AlScSiO5 [Pnma]; ML-r²SCAN; m_h* 2.74 mₑ
Sb(0001) on CaF2(111) (fluorite structure); ML-r2SCAN+rVV10 with HSE06 band edges; electron Schottky barrier 4.31 eV